# Machine-learning estimates for known or invented materials (not calculations)

Q: What does ML-r²SCAN+rVV10 give for Hf27.3Ta5.2O67.5 glass (remark: a learned potential made the glass)?
A: The Young's modulus is 144 GPa.

Q: What does ML-r²SCAN with HSE06 band edges give for Cr_i in CrN2Se2 [P2/c] (remark: further charges may be stable)?
A: The transition level above valence band (+1/0) is 0.81 eV.

Q: What does ML-DD-RSH-CAM give for P on N's site in Ca3Be10Zn2N10 [Pm] (remark: further charges may be stable)?
A: The transition level above valence band (+1/0) is 0.78 eV.

Task: estimate the ML-r²SCAN with HSE06 band edges result for H_i in zinc tin oxide Zn2SnO4 [Cmmm] (remark: further charges may be stable).
Answer: transition level above valence band (+1/0) 2.45 eV

Task: estimate the ML-DFT (r2SCAN) result for the (100) facet of rubidium potassium aluminum fluoride RbK2AlF6 [P21/c] (from the bulk band edges).
Answer: ionization potential 6.83 eV

Task: estimate the ML-r²SCAN+U and HSE06 result for CoWBO6 [C2].
Answer: static dielectric constant 18.4

Q: What does ML-DFT (r2SCAN) give for the (120) surface of GeClF [Pna21]?
A: The surface energy is 0.08 J/m².

Q: What does ML-r²SCAN, quasi-harmonic to first order give for the palladium gold germanide Pd9Au2Ge2 [Pnnm]?
A: The mean linear thermal expansion at 300 K by r2SCAN is 13.4 10⁻⁶/K.

Q: What does ML-r²SCAN+rVV10 with HSE06 band edges give for the tetragonal Tb2O2Te(103)/monoclinic Cu2SnS3(010) heterojunction, fit 2 (remark: 4f levels left out)?
A: The valence offset (film less substrate) is -0.06 eV.

Task: estimate the ML-r²SCAN+rVV10 result for the magnesium indium gallium telluride Mg3In2Ga2Te9 [P21/c].
Answer: estimated band gap 1.52 eV

Q: What does ML-r²SCAN+rVV10 give for tetragonal SnO2(100) on top of cubic KMnF3(100) (remark: this method failed a lab check)?
A: The work of separation is 1.27 J/m².

Task: estimate the ML-DFT (r2SCAN) result for rock-salt TmN (at 300 K).
Answer: isotopically pure lattice thermal conductivity 26.7 W/(m K)

Task: estimate the ML-r²SCAN+rVV10 result for the samarium molybdenum carbide Sm2Mo2C3 [C2/m].
Answer: bulk modulus 161 GPa

Q: What does ML-DFT (r2SCAN) give for the lanthanum nickel zinc carbide La2Ni2Zn2C [C2/m]?
A: The formation energy is -0.33 eV per atom.

Q: What does ML-hybrid DFT (HSE06) give for Cs2W2O7 [P21212]?
A: The electronic permittivity is 3.45.

Q: What does ML-r²SCAN with HSE06 band edges give for Rh_As in NASICON-type NaHf2(AsO4)3 (remark: further charges may be stable)?
A: The transition level above valence band (+1/0) is 1.73 eV.